# Learned estimates of DFT results for materials that may not exist

With ML-DD-RSH-CAM, we obtain for Te on Be's site in BeO [Fm-3m] (remark: further charges may be stable) a transition level above valence band (0/-1) of 7.27 eV.
Calculations on C$_\text{As}$ in CsAsSe$_{2}$ [Pbca, #61] with ML-r2SCAN+rVV10 with HSE06 band edges (remark: further charges may be stable) yield a transition level above valence band (0/-1) of 0.81 eV.
Calculations on Mn$_\text{Mg}$ in GaMgH$_{2}$O$_{3}$ [P1, #1] with ML-DD-RSH-CAM (remark: further charges may be stable) yield a transition level above valence band (0/-1) of 7.04 eV.
With ML-r2SCAN+rVV10 with HSE06 band edges, we obtain for P$_\text{Se}$ in selenium [P3$_{1}$21, #152] (remark: further charges may be stable) a transition level above valence band (0/-1) of 0.54 eV.
With ML-HSE06, we obtain for H$_\text{i}$ in sulfur trioxide [P2$_{1}$/m, #11] (remark: further charges may be stable) a transition level above valence band (0/-1) of 3.81 eV.
Calculations on Sb on Ge's site in Li4GeO4 [Cmcm] with ML-DD-RSH-CAM (remark: further charges may be stable) yield a transition level above valence band (0/-1) of 6.66 eV.
Calculations on Na$_\text{Zn}$ in AlZn$_{2}$NaS$_{4}$ [I$\bar{4}$2m, #121] with ML-r2SCAN with HSE06 band edges (remark: further charges may be stable) yield a transition level above valence band (0/-1) of 0.82 eV.
With ML-HSE06, we obtain for O$_\text{P}$ in sodium monophosphide [P2$_{1}$2$_{1}$2$_{1}$, #19] (remark: further charges may be stable) a transition level above valence band (0/-1) of 0.77 eV.
With ML-r2SCAN with HSE06 band edges, we obtain for Zn$_\text{Ge}$ in magnesium metagermanate [C2/c, #15] (remark: further charges may be stable) a transition level above valence band (0/-1) of 1.60 eV.
With ML-HSE06, we obtain for N on S's site in AgCu2PS4 [Pmn21] (remark: further charges may be stable) a transition level above valence band (0/-1) of 0.33 eV.
Calculations on a v_{Ag} center in Ag₂BeGeS₄ [I4̄] with ML-r2SCAN with HSE06 band edges (remark: further charges may be stable) yield a transition level above valence band (0/-1) of 0.16 eV.
With ML-r2SCAN+rVV10 with HSE06 band edges, we obtain for Li$_\text{Zn}$ in kesterite SnZnAg$_{2}$Te$_{4}$ (remark: further charges may be stable) a transition level above valence band (0/-1) of 0.04 eV.
Calculations on V$_\text{As}$ in B$_{2}$AsP [R3m, #160] with ML-r2SCAN+rVV10 with HSE06 band edges (remark: further charges may be stable) yield a transition level above valence band (0/-1) of 0.84 eV.
Calculations on Ni$_\text{V}$ in scandium vanadate [I4$_{1}$/amd, #141] with ML-r2SCAN with HSE06 band edges (remark: further charges may be stable) yield a transition level above valence band (0/-1) of 1.85 eV.
Calculations on Cl on O's site in Sr2In2O5 [Ima2] with ML-HSE06 (remark: further charges may be stable) yield a transition level above valence band (0/-1) of 2.43 eV.
With ML-r2SCAN with HSE06 band edges, we obtain for Li$_\text{Ca}$ in SrCa$_{2}$N$_{2}$ [I4/mmm, #139] (remark: further charges may be stable) a transition level above valence band (0/-1) of 0.23 eV.